Values estimated by a neural network for possibly hypothetical materials:

With an ML model of a dielectric-dependent hybrid + spin-orbit coupling, we obtain for β-(In₀.₂₅Ga₀.₇₅)₂O₃/β-(In₀.₁₂₅Ga₀.₈₇₅)₂O₃ on β-Al₀.₇₅Ga₁.₂₅O₃(001) (remark: this method failed a lab check) an E_c(β-In₀.₂₅Ga₁.₇₅O₃) - E_c(β-In₀.₅Ga₁.₅O₃) of 0.21 eV.

With ML-r2SCAN, we obtain for melt-quenched amorphous silicon-tellurium-sulfur (21 at.% Si, 41 at.% Te and 38 at.% S) (remark: a learned potential made the glass) a total dielectric constant (electronic + ionic) of 11.1.

With ML-r2SCAN, we obtain for Ag₂AlO₄Sc(11-1) surface (space group P2/m) a VBM depth below vacuum of 5.24 eV.

With ML-HSE06 + spin-orbit coupling, we obtain for In0.125Al0.875P/AlAs on GaAs(001) (remark: this method failed a lab check) an E_c(AlAs) - E_c(In₀.₁₂₅Al₀.₈₇₅P) of 0.31 eV.

With ML-r2SCAN, we obtain for GeInPt₂Sr (space group P4/nmm) (remark: without LO-TO splitting) an ω_max(Γ) of 212 cm-1.

Calculations on rhombohedral indium monoselenide (0001) with a monoclinic CuAl (10-1) overlayer with ML-r2SCAN+rVV10 with HSE06 band edges (remark: this method failed a lab check) yield an n-type Schottky barrier of -0.19 eV.

Calculations on BaCa₁₅Ga₂Ir₂₁Pb₇ (space group Pmmm) with ML-r2SCAN yield an ω_p of 2.91 eV.

With ML-HSE06, we obtain for Sn replacing Se (Sn(Se)) in Nb₂Se₉ (space group P-1) (remark: further charges may be stable) a transition level ε(0/−) measured from the VBM of 0.87 eV.

With ML-r2SCAN+U, we obtain for Fe₄Ni₃O₂₄P₆(01-1) surface (space group P-1) a VBM depth below vacuum of 7.42 eV.

Calculations on Cr₈Cu₁₂Ni₁₀Ru (space group R-3m) with ML-r2SCAN yield a bulk modulus K of 172 GPa.

Calculations on O₄Y₂ (space group P31m) with ML-r2SCAN yield a ΔE_f of -3.15 eV per atom.

With ML-r2SCAN+rVV10, we obtain for the titanium carbide (100)/ML α-In₂Se₃ (tetrahedral indium down) contact an unrelaxed work of adhesion of 0.34 J m-2.